MgHg7Se8 (space group F-43m), substitutional Al on the Mg site; ML-hybrid DFT (HSE06) (remark: further charges may be stable); (+1/0) level relative to the valence band maximum 0.39 eV
Ag2HgSiTeSe3 (space group Cm), substitutional Sr on the Ag site; ML-r2SCAN+rVV10 with HSE06 band edges (remark: further charges may be stable); (+1/0) level relative to the valence band maximum 0.81 eV
TmPtSb (space group F-43m), substitutional Ti on the Sb site; ML-r2SCAN with HSE06 band edges (remark: further charges may be stable; 4f levels left out); (+1/0) level relative to the valence band maximum 0.01 eV
In4AsP3 (space group Amm2), substitutional S on the P site; ML-r2SCAN+rVV10 with HSE06 band edges (remark: further charges may be stable); (+1/0) level relative to the valence band maximum 1.08 eV
yttrium oxysulfide (space group P-3m1), substitutional Cl on the S site; ML-r2SCAN with HSE06 band edges (remark: further charges may be stable); (+1/0) level relative to the valence band maximum 3.92 eV
AlGaO3 (space group Cmc2_1), substitutional Si on the Al site; ML-hybrid DFT (HSE06) (remark: further charges may be stable); (+1/0) level relative to the valence band maximum 5.39 eV
Ca3SbCl3 (space group Pm-3m), Sb-on-Cl antisite; ML-DD-RSH-CAM (remark: further charges may be stable); (+1/0) level relative to the valence band maximum 0.78 eV
Hg2VN3 (space group Cmc2_1), vanadium-on-Hg antisite; ML-DD-RSH-CAM (remark: further charges may be stable); (+1/0) level relative to the valence band maximum 1.16 eV
Hf3SnO8 (space group P-1), Hf vacancy; ML-r2SCAN with HSE06 band edges (remark: further charges may be stable); (+1/0) level relative to the valence band maximum 1.07 eV
Sr3MgPtO6 (space group R-3c), substitutional F on the O site; ML-r2SCAN with HSE06 band edges (remark: further charges may be stable); (+1/0) level relative to the valence band maximum 2.15 eV
Fr3Ag3As2 (space group P2/m), substitutional Sr on the Ag site; ML-hybrid DFT (HSE06) (remark: further charges may be stable); (+1/0) level relative to the valence band maximum 1.44 eV
BaMgPF (space group P4/nmm), Sc on Mg's site; ML-r2SCAN with HSE06 band edges (remark: further charges may be stable); (+1/0) level relative to the valence band maximum 2.15 eV